Surrogate-model predictions

Compound & Symmetry & System & Functional & Remark & Result \\
\hline
4H-SiC & - & Ni_Si-Sc_Si pair & estimated HSE06 & - & binding energy (positive if they attract) (Ni_Si(-1) + Sc_Si(-1) → Ni_Si–Sc_Si(-2)) -0.33 eV \\
zinc-blende GaSb & F-43m & Ni_Ga-O_i pair & ML-estimated HSE06 & - & neutral complex dissociation energy 0.16 eV \\
ZrO2 & - & vacancy-assisted Re on Zr sites (with V_Zr) in the -1 charge state, tetragonal & estimated r2SCAN & - & rate-limiting migration barrier 3.46 eV \\
wurtzite GaN & P63mc & nearest-neighbor pair of substitutional indium on the gallium sublattice and an Ag_Ga substitution & ML-predicted HSE06 & - & energy gain upon Ag_Ga(-1) + In_Ga(0) → Ag_Ga–In_Ga(-1) 0.02 eV \\
wurtzite AlN & P63mc & complex of O at a N site and O replacing a N atom & ML-estimated HSE06 & - & binding energy associated with O_N(-1) + O_N(-1) → O_N–O_N(-2) 0.33 eV \\
anatase TiO2 & - & substitutional N on the O sublattice paired with interstitial K & surrogate HSE06 & shallow levels aren't counted & ε(+6/0) referenced to the valence band edge 2.05 eV \\
cubic BAs & - & Nb_B substitutional defect immediately neighbouring an empty As lattice site & ML-estimated HSE06 & - & pair binding energy (Nb_B(0) + v_As(-1) → Nb_B–v_As(-1)) 2.76 eV \\
rutile GeO2 & - & interstitial Sb atom [+3] & surrogate HSE06 & - & diffusion barrier 1.86 eV \\